Estimates, from a fitted model

The ML-estimated elastic constant C12 of NdCr2 intermetallic lies near 55 GPa. The ML-estimated melting point of Cd2V2Ba2S2O13 (space group C2/c) lies near 1400 kelvins.